ScNiRuGa (F-43m) by ML-r2SCAN meta-GGA => reflectance at 633 nm 49 %
monoclinic Ba3CaAl6GaCo (Pm) by ML-r2SCAN meta-GGA => reflectance at 633 nm 50 %
hexagonal Pt4RhSeZn2 (P-6m2) by ML-r²SCAN+rVV10 => reflectance at 633 nm 62 %
monoclinic La2CrRuCu3 (Cm) by ML-r2SCAN meta-GGA => reflectance at 633 nm 58 %
NiSeSi2 (Pmc21) by ML-r2SCAN meta-GGA => reflectance at 633 nm 46 %
tetragonal HfNiIr2 (P4/mmm) by ML-r2SCAN meta-GGA => reflectance at 633 nm 50 %
tetragonal NbPd3Al2 (P4/mmm) by ML-r2SCAN meta-GGA => reflectance at 633 nm 59 %
Ti2MoSi (P4/mmm) by ML-r2SCAN meta-GGA => reflectance at 633 nm 57 %
Sr2Ir3 (Cmce) by ML-r2SCAN meta-GGA => reflectance at 633 nm 52 %
rhombohedral Y21NbGa8Fe (R3m) by ML-r2SCAN meta-GGA => reflectance at 633 nm 53 %
tetragonal Fe2BiNiTe4 (I-42m) by ML-r²SCAN+rVV10 => reflectance at 633 nm 46 %
trigonal La3Ir2O (P-3m1) by ML-r2SCAN meta-GGA => reflectance at 633 nm 46 %